Machine-learning estimates, not calculations

surrogate r²SCAN+rVV10 predicts that Fm-3m Cu(111) on R-3m RbTmO2(10-14) (remark: this method failed a lab check: work of separation) has an ideal work of separation of 0.85 J/m2. surrogate r²SCAN+rVV10 predicts that SrSb<sub>2</sub>O<sub>6</sub> (11-20) covered by PtS<sub>2</sub> (0001) has an ideal work of separation of 0.35 J/m2. surrogate r²SCAN+rVV10 predicts that ZrW<sub>2</sub> (111) covered by Mo<sub>2</sub>C (010) has an ideal work of separation of 5.37 J/m2. surrogate r²SCAN+rVV10 predicts that VRh<sub>3</sub> (111) covered by CoGa (111) has an ideal work of separation of 4.39 J/m2. surrogate r²SCAN+rVV10 gives NiSb<sub>2</sub> (110) covered by Cr<sub>3</sub>C<sub>2</sub> (100) an ideal work of separation of 3.22 J/m2. surrogate r²SCAN+rVV10 gives β-Co (100) covered by Ti<sub>5</sub>Si<sub>3</sub> (10-11) an ideal work of separation of 4.39 J/m2. surrogate r²SCAN+rVV10 predicts that Pm-3n V3Ge(110) on P213 PdGa(110) has an ideal work of separation of 4.73 J/m2. surrogate r²SCAN+rVV10 gives Im-3m Na(100) on P4/nmm PbBrF(001) (remark: this method failed a lab check: work of separation) an ideal work of separation of 0.33 J/m2. surrogate r²SCAN+rVV10 predicts that La<sub>2</sub>Pd<sub>2</sub>O<sub>5</sub> (110) covered by B<sub>6</sub>O (0001) has an ideal work of separation of 2.75 J/m2. surrogate r²SCAN+rVV10 predicts that P63/mmc Ti3AlC2(0001) on Ibam Ti6Ge5(110) has an ideal work of separation of 4.02 J/m2. surrogate r²SCAN+rVV10 predicts that P63/mmc La(0001) on C2/c LaNbO4(110) (remark: this method failed a lab check: work of separation) has an ideal work of separation of 1.23 J/m2. surrogate r²SCAN+rVV10 predicts that P-62m TaN(10-10) on P63/mmc MgMoN2(0001) (remark: this method failed a lab check: work of separation) has an ideal work of separation of 3.99 J/m2. surrogate r²SCAN+rVV10 predicts that P4/mcc TaTe4(110) on P4/mbm Ta3B2(100) has an ideal work of separation of 2.63 J/m2. surrogate r²SCAN+rVV10 gives P63/mmc Co(10-11) on P41212 TeO2(101) (remark: this method failed a lab check: work of separation) an ideal work of separation of 1.49 J/m2. surrogate r²SCAN+rVV10 predicts that Ta<sub>4</sub>AlC<sub>3</sub> (0001) covered by TiRe (110) has an ideal work of separation of 5.64 J/m2. surrogate r²SCAN+rVV10 gives P-6m2 LiPd(10-10) on Imma BaPbO3(001) (remark: this method failed a lab check: work of separation) an ideal work of separation of 2.42 J/m2.